Machine-learning estimates, not calculations

Compound & Case & Method & Remark & Result \\
\hline
monoclinic ZrO2 & Ga on O's site next to Te on O's site & ML-HSE06 & shallow levels aren't counted & ε(+8/+7) referenced to the valence band edge 0.16 eV \\
3C-SiC & H_i interstitial beside a Mg atom occupying a Si site & surrogate HSE06 & shallow levels aren't counted & transition level above valence band (0/-1) 0.59 eV \\